Every entry in this file is a machine-learned estimate of what the listed functional would return, not a calculated or measured result. Some random noise has been added.

We consider interstitial Al at the Ir/Si(111) interface (remark: an idealized interface), for which the ML-r2SCAN energy of segregation (dopant at the optimal interface site minus dopant in the semiconductor) is -3.3 eV.
ML-r2SCAN puts the segregation energy (dopant energy at the best interface site minus that inside the semiconductor) for one Nb atom in an interstitial position at the interface of Pt2Ge on Si(111) (remark: an idealized interface) at -1.9 eV.
The ML-r2SCAN result for the segregation energy (best interface site versus semiconductor bulk, negative values favour pile-up) of one Ti atom in an interstitial position at the junction of HfNi2Si2 and Si(001) (remark: an idealized interface) is -2.7 eV.
For an extra Ta atom between lattice sites placed at the V5Si3-on-SiGe(001) interface (remark: an idealized interface), the ML-r2SCAN segregation energy (dopant energy at the best interface site minus that inside the semiconductor) is -3.7 eV.
For a system consisting of an interstitial H atom where LaGe meets Si(111) (remark: an idealized interface), the ML-r2SCAN best-site segregation energy is about -1.2 eV.
We consider interstitial Zn at the buried interface of Pt2Si (ThH2 type)-covered Si(111) (remark: an idealized interface), for which the ML-r2SCAN segregation energy per atom (most stable interface position minus a position inside the semiconductor) is -2.2 eV.
